Estimated by a model fitted to DFT

Formula, Functional, Remark, Work of separation per unit area [J/m2]
NbAs₂(20-1) (C2/m)/ThCl₄(101) (I4₁/amd), ML-r2SCAN+rVV10, this method failed a lab check: work of separation, 0.54
CsBr(110) (Pm-3m)/Ba₂CaWO₆(101) (I4/m), ML-r2SCAN+rVV10, -, 0.72